Task: estimate the ML-r2SCAN result for Pd3V2Se8 in Pbam (for T = 300 K).
Answer: isochoric heat capacity per unit volume 1.69 MJ/(m³ K)